amorphous Zn$_{36.4}$Ga$_8$In$_{2.8}$O$_{52.7}$ | ML-r2SCAN+rVV10 (remark: a learned potential made the glass) | density: 5.6 g/cm³
a-Y–Al–La–O (33.6 at.% Y, 4 at.% Al, 2.4 at.% La and 60 at.% O) | ML-r2SCAN+rVV10 (remark: a learned potential made the glass) | density: 5.0 g/cm³
amorphous calcium-lanthanum-zirconium (47 at.% Ca, 34 at.% La and 19 at.% Zr) | ML-r²SCAN (remark: a learned potential made the glass) | density: 3.7 g/cm³
amorphous indium-germanium-selenium-sulfur (48 at.% In, 16 at.% Ge, 9 at.% Se and 27 at.% S) | ML-r2SCAN+rVV10 (remark: a learned potential made the glass) | density: 5.5 g/cm³
amorphous silicon-tellurium-selenium (41 at.% Si, 40 at.% Te and 19 at.% Se) | ML-r2SCAN+rVV10 (remark: a learned potential made the glass) | density: 3.9 g/cm³
amorphous Si$_{23.2}$Ti$_{6.7}$Sr$_{5.3}$O$_{64.9}$ | ML-r2SCAN+rVV10 (remark: a learned potential made the glass) | density: 2.9 g/cm³
amorphous Hf$_{26}$Ba$_{6.5}$Al$_{3.6}$O$_{63.9}$ | ML-r2SCAN+rVV10 (remark: a learned potential made the glass) | density: 8.0 g/cm³
amorphous molybdenum-nickel-aluminum (55 at.% Mo, 34 at.% Ni and 11 at.% Al) | ML-r²SCAN (remark: a learned potential made the glass) | density: 9.1 g/cm³
amorphous silicon-tellurium-selenium (36 at.% Si, 14 at.% Te and 50 at.% Se) | ML-r2SCAN+rVV10 (remark: a learned potential made the glass) | density: 3.5 g/cm³
amorphous nickel-boron (52 at.% Ni and 48 at.% B) | ML-r²SCAN (remark: a learned potential made the glass) | density: 7.2 g/cm³
amorphous La$_{22.5}$Al$_{20}$O$_{44.8}$N$_{12.6}$ | ML-r2SCAN+rVV10 (remark: a learned potential made the glass) | density: 5.1 g/cm³
amorphous Bi79Ta21 oxide | ML-r2SCAN+rVV10 (remark: a learned potential made the glass) | density: 8.5 g/cm³
amorphous germanium-antimony-sulfur (7 at.% Ge, 23 at.% Sb and 70 at.% S) | ML-r2SCAN+rVV10 (remark: a learned potential made the glass) | density: 3.4 g/cm³
amorphous Ti$_{19.4}$Ta$_{11.9}$O$_{68.7}$ | ML-r2SCAN+rVV10 (remark: a learned potential made the glass) | density: 5.6 g/cm³
amorphous germanium-arsenic-sulfur (31 at.% Ge, 42 at.% As and 27 at.% S) | ML-r2SCAN+rVV10 (remark: a learned potential made the glass) | density: 4.2 g/cm³
amorphous Si$_{25.5}$Al$_{6.9}$Zr$_{2.1}$O$_{65.5}$ | ML-r2SCAN+rVV10 (remark: a learned potential made the glass) | density: 2.5 g/cm³